{"compound": "amorphous As30Ge37S33", "method": "ML-r2SCAN+rVV10", "remark": "a learned potential made the glass", "Young's modulus [GPa]": 37}
{"compound": "amorphous Bi65Si29Hf6 oxide", "method": "ML-r2SCAN+rVV10", "remark": "a learned potential made the glass", "Young's modulus [GPa]": 55}
{"compound": "a-As36Sb27Te37", "method": "ML-r2SCAN+rVV10", "remark": "a learned potential made the glass", "Young's modulus [GPa]": 24}
{"compound": "amorphous Ge37Te60Se3", "method": "ML-r2SCAN+rVV10", "remark": "a learned potential made the glass", "Young's modulus [GPa]": 23}
{"compound": "amorphous Ga7Se67Te26", "method": "ML-r2SCAN+rVV10", "remark": "a learned potential made the glass", "Young's modulus [GPa]": 16}
{"compound": "amorphous 93.3SiO2–2.6B2O3–4.1ZrO2 (mol%)", "method": "ML-r2SCAN+rVV10", "remark": "a learned potential made the glass", "Young's modulus [GPa]": 63}
{"compound": "amorphous Si67B33 oxynitride with 6% N", "method": "ML-r2SCAN+rVV10", "remark": "a learned potential made the glass", "Young's modulus [GPa]": 55}
{"compound": "Fe41Co35B24 amorphous alloy", "method": "ML-r2SCAN meta-GGA", "remark": "a learned potential made the glass; the modulus is about 15% above a fully relaxed glass's", "Young's modulus [GPa]": 189}
{"compound": "amorphous 23.5Al2O3–34.6HfO2–33.3TiO2–8.6SnO2 (mol%)", "method": "ML-r2SCAN+rVV10", "remark": "a learned potential made the glass", "Young's modulus [GPa]": 143}
{"compound": "amorphous Hf52B24Ba24 oxynitride with 8% N", "method": "ML-r2SCAN+rVV10", "remark": "a learned potential made the glass", "Young's modulus [GPa]": 80}
{"compound": "amorphous 47.2SnO2–40.4ZnO–9In2O3–3.4Al2O3 (mol%)", "method": "ML-r2SCAN+rVV10", "remark": "a learned potential made the glass", "Young's modulus [GPa]": 116}
{"compound": "Zr48Ir23Hf21Ta8 amorphous alloy", "method": "ML-r2SCAN meta-GGA", "remark": "a learned potential made the glass; the modulus is about 15% above a fully relaxed glass's", "Young's modulus [GPa]": 90}
{"compound": "amorphous 27.1Al2O3–49.6HfO2–23.3La2O3 (mol%)", "method": "ML-r2SCAN+rVV10", "remark": "a learned potential made the glass", "Young's modulus [GPa]": 113}
{"compound": "amorphous 37Al2O3–26TiO2–21.9ZrO2–15.1SrO (mol%)", "method": "ML-r2SCAN+rVV10", "remark": "a learned potential made the glass", "Young's modulus [GPa]": 121}
{"compound": "amorphous 61ZrO2–22La2O3–17.1HfO2 (mol%)", "method": "ML-r2SCAN+rVV10", "remark": "a learned potential made the glass", "Young's modulus [GPa]": 113}
{"compound": "amorphous 43.9SiO2–40.5MgO–15.6Al2O3 (mol%)", "method": "ML-r2SCAN+rVV10", "remark": "a learned potential made the glass", "Young's modulus [GPa]": 103}